ML-r²SCAN+rVV10 with HSE06 band edges predicts that 1L-BiOCl supported on Cu(111) (remark: this method failed a lab check) has a Schottky barrier height for electrons of -0.25 eV.

ML-DFT-r2SCAN gives Cu8RuSn2 in Immm a bulk modulus B of 139 GPa.

ML-r²SCAN+rVV10 with HSE06 band edges gives C2/m CuAl(001) on F-43m AlAs(110) (remark: this method failed a lab check) a Schottky barrier height for electrons of 0.92 eV.

ML-r²SCAN and r²SCAN+rVV10 gives KNaBaMgI₆ in Cc an ε_inf of 3.36.